# Surrogate-model predictions for possibly hypothetical materials (not first-principles results)

ML-r2SCAN run on (301)-oriented VGa3 surface (I4/mmm, tetragonal) finished: N adsorption energy (r2SCAN) = -0.84 eV
an ML model of the study of adsorption in HSE06+D4 (starting from r²SCAN's structures) run on (211)-oriented Na2GaAlO4 surface (I-4, tetragonal) finished: E_ads(F) from HSE06+D4 = -0.51 eV
an ML model of the study of adsorption in HSE06+D4 (starting from r²SCAN's structures) run on Ti4BiSb (R3), (10-14) surface finished: E_ads(S) from HSE06+D4 = -3.59 eV
ML-r2SCAN run on SnGe2Si (I-42d), (102) surface finished: DFT-r2SCAN CO adsorption energy = -0.76 eV
an ML model of the study of adsorption in HSE06+D4 (starting from r²SCAN's structures) run on (02-21)-oriented Sr2CuZn3P4 surface (P-3m1, trigonal) finished: energy of adsorption of CO from the D4-corrected HSE06 hybrid functional = -0.72 eV
ML-RPBE run on Tb2Tc3As (P63/mmc), (10-10) surface finished: DFT-RPBE adsorption energy E_ads of N = -1.43 eV
ML-RPBE run on (010)-oriented GdIn3O6 surface (Pc, monoclinic) finished: DFT-RPBE adsorption energy E_ads of H = -0.70 eV
ML-RPBE run on (0001)-oriented LaHgGa surface (P6_3mc, hexagonal) finished: DFT-RPBE adsorption energy E_ads of H = -0.44 eV
ML-RPBE run on (113)-oriented Ni5InTe surface (P4/mmm, tetragonal) finished: DFT-RPBE adsorption energy E_ads of H = -0.64 eV
an ML model of the study of adsorption in HSE06+D4 (starting from r²SCAN's structures) run on (10-1)-oriented Mo2Os5 surface (C2/c, monoclinic) finished: E_ads(O) from HSE06+D4 = -1.09 eV
ML-RPBE run on (0001)-oriented Mg6Zr2C surface (R-3m, rhombohedral) finished: RPBE adsorption energy of OOH = 2.43 eV
an ML model of the study of adsorption in HSE06+D4 (starting from r²SCAN+rVV10's structures) run on (01-11)-oriented Ni2In3 surface (P-3m1, trigonal) finished: E_ads(S) from HSE06+D4 = -1.22 eV
an ML model of the study of adsorption in HSE06 (starting from r²SCAN's structures) run on (001)-oriented BaSn2Ge2 surface (I4/mmm, tetragonal) finished: energy of hydrogen adsorption with the Heyd–Scuseria–Ernzerhof (HSE06) functional = -0.02 eV
an ML model of the study of adsorption in HSE06+D4 (starting from r²SCAN's structures) run on (010)-oriented CaGe surface (Cmcm, orthorhombic) finished: E_ads(H) from HSE06+D4 = -0.10 eV
ML-RPBE run on (0001)-oriented AlPt2Sb6 surface (P-3m1, trigonal) finished: DFT-RPBE adsorption energy E_ads of H = 0.24 eV
an ML model of the study of adsorption in HSE06 (starting from r²SCAN's structures) run on CaMg2Te4 (I-42d), (100) surface finished: energy of oxygen adsorption with the Heyd–Scuseria–Ernzerhof (HSE06) functional = 0.60 eV
ML-RPBE run on (010)-oriented Sc2GaCo surface (Pnma, orthorhombic) finished: DFT-RPBE adsorption energy E_ads of H = -0.90 eV
ML-RPBE run on (10-1)-oriented Na6Hf3Mg4Ga2Te2S14 surface (P-1, triclinic) finished: RPBE adsorption energy of OH = 0.33 eV
an ML model of the study of adsorption in HSE06+D4 (starting from r²SCAN's structures) run on Co3Au7P2 (R-3m), (11-20) surface finished: E_ads(O) from HSE06+D4 = 0.96 eV
an ML model of the study of adsorption in HSE06+D4 (starting from r²SCAN's structures) run on (001)-oriented VC3O3S surface (P-1, triclinic) finished: energy of adsorption of H2O from the D4-corrected HSE06 hybrid functional = -0.54 eV
an ML model of the study of adsorption in HSE06 (starting from r²SCAN's structures) run on (0001)-oriented CsNb9C6Se6 surface (P-31m, trigonal) finished: energy of oxygen adsorption with the Heyd–Scuseria–Ernzerhof (HSE06) functional = 2.39 eV
an ML model of the study of adsorption in HSE06+D4 (starting from r²SCAN's structures) run on (010)-oriented Y2Eu2LiC3P2 surface (Pnma, orthorhombic) finished: energy of adsorption of CO from the D4-corrected HSE06 hybrid functional = -1.27 eV
ML-r2SCAN run on (131)-oriented SrSc4S6 surface (Cmcm, orthorhombic) finished: H adsorption energy (r2SCAN) = -0.19 eV
ML-RPBE run on (110)-oriented MgTiAu2 surface (Fm-3m, cubic) finished: DFT-RPBE adsorption energy E_ads of H = -0.33 eV